crystal  space group  system  method  remark  result
LaGa3O6  P21  (110) surface, from the bulk band edges  ML-hybrid DFT (HSE06)  -  ionization potential 8.05 eV
non-crystalline Ga₀.₅₃Se₀.₂₇Ta₀.₂  -  -  ML-r²SCAN+rVV10  a learned potential made the glass  formation energy -0.24 eV/atom
Ti₆Ir₂In intermetallic  C2/m  -  ML-PBEsol + SOC  -  resistivity at 300 K 83 μΩ cm
ErV₃O₉ (erbium vanadium oxide)  P2₁/m  -  ML-hybrid DFT (HSE06)  4f levels left out  predicted band gap 4.01 eV